* BaCaBO3Br [P-6, no. 174]: ML-r2SCAN hydrostatic pressure coefficient of the energy gap 46 meV/GPa
* NiMgF5 [C2/c, no. 15]: ML-r2SCAN+U hydrostatic pressure coefficient of the energy gap 13 meV/GPa
* Sc7Cr9S24 [Cm]: ML-r2SCAN hydrostatic pressure coefficient of the energy gap -15 meV/GPa
* BaMgAl2O5 [C2]: ML-r2SCAN hydrostatic pressure coefficient of the energy gap 58 meV/GPa